Machine-learning estimates, not calculations

According to ML-estimated r2SCAN+rVV10, Pm-3m TlCl (100) covered by I4/mmm In (001) (remark: this method failed a lab check: work of separation) has a work of separation of 0.3 J m⁻². At the ML-estimated r2SCAN+rVV10 level, Pm-3n V₃Ge (111) covered by Pm-3m YPd₃ (111) shows a work of separation of 3.3 J m⁻². According to ML-estimated r2SCAN+rVV10, P63/mmc Zr2InN(0001) on P4/mmm MnPd(001) has a work of separation of 3.6 J m⁻². At the ML-estimated r2SCAN+rVV10 level, Pmn2₁ Cu₂HgSiS₄ (110) covered by P4/mbm Nb₃B₂ (100) (remark: this method failed a lab check: work of separation) shows a work of separation of 2.4 J m⁻². At the ML-estimated r2SCAN+rVV10 level, Fm-3m Ar (100) covered by R-3m HgIn (10-14) (remark: this method failed a lab check: work of separation) shows a work of separation of 0.1 J m⁻². According to ML-estimated r2SCAN+rVV10, Im-3m Mo (100) covered by Cmcm YGe (001) has a work of separation of 3.3 J m⁻². At the ML-estimated r2SCAN+rVV10 level, P63/mmc Ti(0001) on Pm-3m ZrRu(100) shows a work of separation of 5.5 J m⁻². According to ML-estimated r2SCAN+rVV10, Fm-3m BaO (100) covered by Fm-3m Rh (110) (remark: this method failed a lab check: work of separation) has a work of separation of 1.8 J m⁻².